Ir₂InSn₂ (space group P3m1, trigonal) | ML-r²SCAN | Fermi-level density of states g(E_F) in the presence of SOC: 0.28 per eV per atom
WNi₁₄Zn (space group P4/mmm, tetragonal) | ML-r²SCAN | Fermi-level density of states g(E_F) in the presence of SOC: 1.0 per eV per atom
MnAu₅Ru (space group P4/mmm, tetragonal) | ML-r²SCAN | Fermi-level density of states g(E_F) in the presence of SOC: 0.47 per eV per atom
Ir₃AuTl₈ (space group R3̄, rhombohedral) | ML-r2SCAN+rVV10 | Fermi-level density of states g(E_F) in the presence of SOC: 0.51 per eV per atom